Output of a DFT surrogate:

ML-r2SCAN gives Ni₂₄Pt₅ (#217) a plasma frequency of 4.12 eV.

ML-r2SCAN predicts that Cd2BeTe2Se (Imm2) has a clamped-ion permittivity ε∞ computed with the r2SCAN functional of 7.10.

ML-r2SCAN+rVV10 predicts that the Sc₂PtSn(102) surface (#11) has a work function Φ of 4.06 eV.

ML-r2SCAN gives the ScRuSi(100) surface (#62) a surface energy per unit area of 1.96 J m⁻².

ML-r2SCAN predicts that KSr₂BiO₅ (#71) has an effective mass of holes of 3.4 m0.

ML-r2SCAN predicts that the (10-2) surface of MgGaAl2GeN5 (P21) has a surface energy per unit area of 1.98 J m⁻².

ML-HSE06 gives Li5InF8 (I-4) a predicted VBM–CBM gap of 7.68 eV.

ML-r2SCAN+rVV10 gives bilayer Nb₂Te (remark: this method failed a lab check) an energy per unit area required to separate the layers of 0.520 J m⁻².